Learned estimates of DFT results for known or invented materials (not calculations).

With ML-r2SCAN, we obtain for FKO6Te3 (R-3, rhombohedral) a specific heat capacity at constant volume cV (T = 298 K) of 0.42 kJ/(kg K). Calculations on CaGaPdZn (R3m, rhombohedral) with ML-r2SCAN yield a Young's modulus of 72 GPa.